* amorphous Si22.5Ca10.9Sr5.4O61.2: ML-r2SCAN+rVV10 (remark: a learned potential made the glass) density 2.96 g/cm³
* Cu2KNbSe4 [Ama2, orthorhombic], zirconium substituting for niobium: ML-DFT-HSE06 (remark: further charges may be stable) transition level above valence band (0/-1) 0.30 eV
* AsO4Zr [Cm, monoclinic]: ML-DFT-r2SCAN formation energy -2.47 eV per atom
* N6O3Zr6 [P6_3/m, hexagonal], (11-22) slab: ML-r2SCAN+D4 surface energy 1.41 J/m²
* AgHg2InS4 [P2/c, monoclinic]: ML-r2SCAN+rVV10 (remark: without LO-TO splitting) highest zone-center phonon frequency 340 cm⁻¹
* B3C2N5 [P3m1, trigonal]: ML-r2SCAN+rVV10 hole mass 0.88 m_e
* FeV2 [I4/mcm], (312) surface: ML-DFT-PBEsol surface energy 3.26 J/m²
* GdO9Ta3 [P2_1/m, monoclinic]: ML-DFT-r2SCAN static dielectric constant 37.2